README: all listed values are machine-learned estimates of what the stated method would give and should not be cited as calculations or measurements. Some random noise has been added.

Property: capture energy (drop in energy on adding one neutral interstitial to the neutral cluster); system: the complex formed when Zr at an interstitial site joins a dopant-vacancy complex of composition PV in Si; ML-HSE06 value: 3.22 eV.
Note on the dopant-decorated vacancy As4V in diamond-cubic germanium after capturing interstitial Al (remark: all defects neutral): incremental interstitial binding energy with ML-HSE06 is about 3.48 eV.
System: the vacancy-centred Be3V cluster in diamond-cubic Ge (Fd-3m) after capturing interstitial S; functional: ML-HSE06; attachment energy (one extra neutral interstitial joining a neutral cluster, positive if bound): about 5.75 eV.
The ML-HSE06 data give the binding energy (positive if they attract) (between neutral defects) for B on Ge's site next to interstitial Na in zinc-blende SiGe (F-43m, an ordered alloy) as about 1.09 eV.
For the vacancy-centred P2BV cluster in Si (remark: all defects neutral), we find the ML-HSE06 cumulative binding energy to be 3.77 eV.
Our ML-HSE06 estimate of the trap binding energy (last interstitial only, all species neutral, positive if trapped) for the complex formed when one B atom in an interstitial position joins a single Bi2V defect in diamond cubic Si (Fd-3m) is about 5.3 eV.
For the N_{i}–Na_{Si} center in zinc-blende SiGe (an ordered alloy), the ML-HSE06 binding energy (positive if they attract) (between neutral defects) is about 1.6 eV.
In ML-HSE06, the binding energy (positive if they attract) (between neutral defects) associated with a Mg–Na defect pair (MgSi–NaSi) in Si is 1.9 eV.
For reference, the ML-HSE06 pairing energy (energy released on pairing) for neutral defects for interstitial sulfur adjacent to interstitial nickel in diamond cubic Si is 1.2 eV.
Our ML-HSE06 estimate of the total association energy (energy released when the vacancy and all dopants come together, all species neutral) for the vacancy-centred Si3PV cluster in diamond-cubic germanium is about 1.08 eV.
Checked the ML-HSE06 E_b for neutral defects (energy released on pairing) for a S–Mn defect pair (Sᵢ–Mnᵢ) in silicon-I and got 1.16 eV.
In the case of a vacancy with one P and three C on neighbouring lattice sites in silicon (remark: all defects neutral), the cumulative binding energy from ML-HSE06 is 3.3 eV.
